Ti3Pt on ZnSe(001) | ML-r²SCAN with HSE06 band edges (remark: this method failed a lab check) | electron barrier 1.0 eV
Ge(110) covered by NbNi3 | ML-r²SCAN with HSE06 band edges (remark: this method failed a lab check) | electron barrier 0.5 eV
c-BN(110) covered by Pd2Ga | ML-r²SCAN with HSE06 band edges (remark: this method failed a lab check) | electron barrier 2.5 eV
CdZnTe2(001) covered by ScGe | ML-r²SCAN with HSE06 band edges (remark: this method failed a lab check) | electron barrier 0.5 eV
NiZn on CdZnTe2(001) | ML-r²SCAN with HSE06 band edges (remark: this method failed a lab check) | electron barrier 0.6 eV
ZnO(0001) covered by VIr | ML-r²SCAN with HSE06 band edges (remark: this method failed a lab check) | electron barrier -0.4 eV
Si(111) covered by Rh2Sb, with interfacial Bi | ML-r²SCAN with HSE06 band edges (remark: this method failed a lab check) | electron barrier 0.5 eV
InAlP2(001) covered by NbH2 | ML-r²SCAN with HSE06 band edges (remark: this method failed a lab check) | electron barrier 1.0 eV
MoB on Si(110), with segregated Pt | ML-r²SCAN with HSE06 band edges (remark: this method failed a lab check) | electron barrier 0.7 eV
InGaP2(001) covered by VN | ML-r²SCAN with HSE06 band edges (remark: this method failed a lab check) | electron barrier 0.9 eV
GaN(10-10) covered by ZrPt3 | ML-r²SCAN with HSE06 band edges (remark: this method failed a lab check) | electron barrier 1.1 eV
Si(001) covered by Mn2Ga5, with interfacial Ge | ML-r²SCAN with HSE06 band edges (remark: this method failed a lab check) | electron barrier 0.5 eV
α-Ga2O3(0001) covered by Tl | ML-r²SCAN with HSE06 band edges (remark: this method failed a lab check) | electron barrier 1.5 eV
ZnSe(001) covered by CuTe | ML-r²SCAN with HSE06 band edges (remark: this method failed a lab check) | electron barrier 1.6 eV
GaN(0001) covered by Ti2Pd3 | ML-r²SCAN with HSE06 band edges (remark: this method failed a lab check) | electron barrier 0.6 eV
6H-SiC(0001) covered by VP | ML-r²SCAN with HSE06 band edges (remark: this method failed a lab check) | electron barrier 0.7 eV